Machine-learning estimates, not calculations

[surrogate HSE06] hafnium dioxide (Pca21), tungsten at the hafnium position adjacent to silicon at the hafnium position: E_b ((Si_Hf–W_Hf)^× formed from Si_Hf^× + W_Hf^×, positive means attraction) = 0.14 eV